Approximate values from a learned model for materials that may not exist (not first-principles results).

AgGa3In3Mg in Cmmm; ML-DFT-r2SCAN; bulk modulus K 53 GPa
Na6Sn2S7 in C2/c; ML-DFT-r2SCAN (remark: without LO-TO splitting); ω_max(Γ) 382 1/cm
Cs2BaAg3F12 in C2/m; ML-DFT-r2SCAN; estimated band-gap energy 0.0 eV
FInO3Se(102) slab in P2_1/m; ML-DFT-r2SCAN; specific surface energy 0.5 J m-2
V3Bi(H2PSe3)8·4H2O in P1; ML-r2SCAN+rVV10; estimated band-gap energy 1.0 eV
amorphous Ge17Ga20Se63; ML-DFT-HSE06 (remark: a learned potential made the glass); estimated Eg excluding tail states 2.3 eV
AuPd6Sb in P4/mmm, Au/Sb site exchange, charge: 0; ML-DFT-r2SCAN; ΔE for site exchange of a nearby atom pair 0.1 eV
B2Ca2O6Zn in C2/m; ML-DFT-r2SCAN; hole effective mass mp* 1.6 m_e
CuZn (110) bonded to W2B (101); ML-r2SCAN+rVV10 (remark: this method failed a lab check); work of separation W_sep 3.8 J m-2
AlAs in F-43m, (110) surface; ML-DFT-r2SCAN; meta-GGA (r2SCAN) adsorption energy for *Cl -0.7 eV
palladium (Pd), (311) facet; ML-DFT-r2SCAN; work function 4.9 eV
TmSc10Si22Ag8Rh2 in P4/mbm; ML-DFT-PBEsol; resistivity ρ at 300 K 51 μΩ·cm